Task: estimate the ML-HSE06 result for the (010) facet of F6HfSn (C2/m) (from the bulk band edges).
Answer: ionization potential 7.57 eV

Task: estimate the ML-HSE06 result for the (010) facet of S3Sn2Sr (Imm2) (from the bulk band edges).
Answer: ionization potential 4.30 eV